- amorphous FeZrSiB (atomic ratio Fe:Zr:Si:B = 72:4:9:15): ML-DFT (r2SCAN) (remark: a learned potential made the glass) formation energy -0.04 eV/atom
- amorphous In24Zr14Ge62: ML-r2SCAN+rVV10 (remark: a learned potential made the glass) formation energy -0.03 eV/atom
- amorphous Zr–Ti–Al–O (18.9 at.% Zr, 9 at.% Ti, 6.5 at.% Al and 65.6 at.% O): ML-r2SCAN+rVV10 (remark: a learned potential made the glass) formation energy -3.50 eV/atom
- amorphous GeSbTeS (atomic ratio Ge:Sb:Te:S = 43:18:15:24): ML-r2SCAN+rVV10 (remark: a learned potential made the glass) formation energy -0.01 eV/atom